Machine-learning estimates, not calculations

Q: What does estimated r2SCAN meta-GGA give for As migration by the vacancy mechanism in HfO2 (space group P21/c) (monoclinic, on O's site, paired with a vacancy of O, charge +3)?
A: The migration barrier is 2.69 eV.

Q: What does ML-r2SCAN meta-GGA give for vacancy-assisted diffusion of substitutional In on Ta sites in rock-salt TaC?
A: The migration barrier is 4.95 eV.

Q: What does surrogate r2SCAN meta-GGA give for vacancy-assisted diffusion of substitutional S on C sites in 4H-SiC (q=0)?
A: The migration barrier is 3.62 eV.

Task: estimate the surrogate HSE06 hybrid DFT result for a complex of a vanadium interstitial defect and an O interstitial defect in Si-I.
Answer: binding energy (positive if they attract) (O_i(0) + vanadium_i(0) → O_i–vanadium_i(0)) 0.66 eV

Q: What does ML-estimated HSE06 hybrid DFT give for a complex of a K-on-Zn substitution and a La-on-Zn substitution in InGaZnO$_4$ (indium gallium zinc oxide) (space group P2/m, #10) (an ordered alloy)?
A: The binding energy (positive if they attract) (between neutral defects) is 2.73 eV.

Q: What does ML-estimated HSE06 hybrid DFT give for a complex of an O vacancy and substitutional P on the O site (V_O–P_O) in beta-Ga2O3 (remark: shallow levels aren't counted)?
A: The transition level above valence band (+3/+1) is 1.8 eV.

Task: estimate the surrogate HSE06 hybrid DFT result for vacancy-assisted diffusion of substitutional Ta on Al sites in corundum Al2O3 (q=-1).
Answer: migration barrier 2.73 eV

Q: What does surrogate HSE06 hybrid DFT give for Al on Ga's site next to Mg on Ga's site in zinc-blende GaAs (space group F-43m)?
A: The binding energy (positive if they attract) (between neutral defects) is -0.01 eV.

Q: What does ML-HSE06 hybrid DFT give for B on In's site next to N on O's site in bixbyite In2O3 (space group Ia-3)?
A: The binding energy (positive if they attract) (B_In(0) + N_O(+1) → B_In–N_O(+1)) is 1.27 eV.

Task: estimate the ML-estimated HSE06 hybrid DFT result for a complex of an O vacancy and substitutional Be on the Ce site (V_O–Be_Ce) in fluorite CeO2 (remark: shallow levels aren't counted).
Answer: transition level above valence band (-1/-2) 3.32 eV

Q: What does estimated HSE06 hybrid DFT give for Al on La's site next to interstitial Fe in hexagonal La2O3 (space group P-3m1)?
A: The binding energy (positive if they attract) (between neutral defects) is 0.65 eV.

Task: estimate the ML-HSE06 hybrid DFT result for Sn on Ge's site next to interstitial Fe in zinc-blende SiGe (space group F-43m) (an ordered alloy).
Answer: binding energy (positive if they attract) (between neutral defects) 0.07 eV

Task: estimate the estimated HSE06 hybrid DFT result for vacancy-assisted diffusion of substitutional B on Ca sites in fluorite-type CaF2 (q=-1).
Answer: migration barrier 1.5 eV

Task: estimate the estimated HSE06 hybrid DFT result for a complex of substitutional F on the O site and substitutional Cl on the O site (F_O–Cl_O) in tetragonal SrTiO3.
Answer: binding energy (positive if they attract) (between neutral defects) -0.09 eV

Q: What does estimated HSE06 hybrid DFT give for C on P's site next to a vacancy of Ga in zinc-blende GaP (space group F-43m)?
A: The binding energy (positive if they attract) (C_P(-1) + v_Ga(0) + 2 h⁺ → C_P–v_Ga(+1)) is 1.45 eV.

Q: What does ML-predicted HSE06 hybrid DFT give for Br on N's site next to a vacancy of Ga in wurtzite GaN (space group P63mc) (remark: shallow levels aren't counted)?
A: The transition level above valence band (+2/+1) is 0.51 eV.